Estimates from a network trained on simulations.

amorphous Si73N17Ba10 oxide by ML-r2SCAN+rVV10 (remark: a learned potential made the glass) → density 2.8 g/cm³
BaLaGe4N7 in P63mc by ML-HSE06 → estimated band gap 3.0 eV